Surrogate-model predictions

We ran estimated r2SCAN+rVV10 on MgAu(100) (Pm-3m) grown on Li2O(111) (Fm-3m) (remark: this method failed a lab check: work of separation) and found that its ideal work of separation (W_sep) is 0.58 J m-2.